Task: estimate the ML-r2SCAN+rVV10 result for Ag3Sn(100) deposited on ferroelectric orthorhombic hafnium oxide (110) (remark: this method failed a lab check).
Answer: W_sep 1.0 J/m2

Q: What does ML-r2SCAN+rVV10 give for hexagonal yttrium disilicide (10-10) deposited on boron(10-11) (remark: this method failed a lab check)?
A: The W_sep is 2.9 J/m2.